| formula | symmetry | method | vibrational Helmholtz energy A_vib at 298 K [meV per atom] |
|---|---|---|---|
| Ga₃BO₆ | Pnma | ML-r2SCAN+rVV10 | 69 |
| La₂AlSbO₇ | Imma | ML-r2SCAN | 39 |
| Ca₂Si (dicalcium silicide) | Pnma | ML-r2SCAN | -18 |
| HfRhBi | F-43m | ML-r2SCAN | -39 |
| La₄Cr₂O₉ | P-3c1 | ML-r2SCAN+U | 24 |
| Be2AlCr3Se8 | R-3m | ML-r2SCAN | 1 |
| Ca2CrNbO6 | C2/m | ML-r2SCAN+U | 42 |
| PuH₂CP₂O₆ | C2/m | ML-r2SCAN | 108 |